Estimates for ideal, clean interfaces

[ML-estimated r²SCAN+rVV10] SrTiO3(110) [Pm-3m]/SiS2(010) [Ibam]: work of separation per unit area = 0.24 J m-2
[ML-estimated r²SCAN+rVV10] Ca(111) on a Nb2O5(110) (B-type pentoxide type) substrate (remark: this method failed a lab check: a work of adhesion's change between two substrates): interface separation energy = 2.97 J m-2
[ML-estimated r²SCAN+rVV10] Pd7Se2(001) [P2_1/c]/La2Sn2O7(100) [Fd-3m] (remark: this method failed a lab check: work of separation): work of separation per unit area = 1.75 J m-2
[ML-estimated r²SCAN+rVV10] P63/mmc TiSe(10-10) on Fmmm Cs2P3(001) (remark: this method failed a lab check: work of separation): work of separation per unit area = 0.27 J m-2
[ML-estimated r²SCAN+rVV10] Mn2Au(001) [I4/mmm]/YB4(001) [P4/mbm]: work of separation per unit area = 3.7 J m-2
[ML-estimated r²SCAN+rVV10] P21/c Co2Al9(101) on Pbcn Mo2C(101): work of separation per unit area = 3.72 J m-2
[ML-estimated r²SCAN+rVV10] P63/mmc VP(10-10) on I4/mmm Y2BiO2(103): work of separation per unit area = 1.15 J m-2
[ML-estimated r²SCAN+rVV10] Fm-3m Cu(110) on P-3m1 Nd2O2Se(0001) (remark: this method failed a lab check: work of separation): work of separation per unit area = 1.34 J m-2
[ML-estimated r²SCAN+rVV10] Fe3Al2Si4(021) [Cmcm]/Sr2Ta2O7(010) [Cmcm] (remark: this method failed a lab check: work of separation): work of separation per unit area = 0.93 J m-2
[ML-estimated r²SCAN+rVV10] NbGa3(001) [I4/mmm]/SrHfO3(010) [Pnma] (remark: this method failed a lab check: work of separation): work of separation per unit area = 1.2 J m-2
[ML-estimated r²SCAN+rVV10] Al(100) [Fm-3m]/Co2AlSi2(0001) [P-3m1]: work of separation per unit area = 2.23 J m-2
[ML-estimated r²SCAN+rVV10] Be(0001) on a SrVO3(110) (cubic perovskite type) substrate (remark: this method has passed no lab check, and failed one on pairs that react): interface separation energy = 1.78 J m-2
[ML-estimated r²SCAN+rVV10] Sb(0001) on a LaScO3(100) (orthorhombic perovskite type) substrate (remark: this method failed a lab check: a work of adhesion's change between two substrates): interface separation energy = 0.44 J m-2
[ML-estimated r²SCAN+rVV10] PrMg(100) [Pm-3m]/Nb2C(100) [Pnma]: work of separation per unit area = 2.96 J m-2
[ML-estimated r²SCAN+rVV10] P63/mmc Nb4AlC3(0001) on P-62m CaAgP(10-10) (remark: this method failed a lab check: work of separation): work of separation per unit area = 3.17 J m-2
[ML-estimated r²SCAN+rVV10] CaMg2As2(0001) [P-3m1]/BN(0001) [P6_3/mmc]: work of separation per unit area = 0.35 J m-2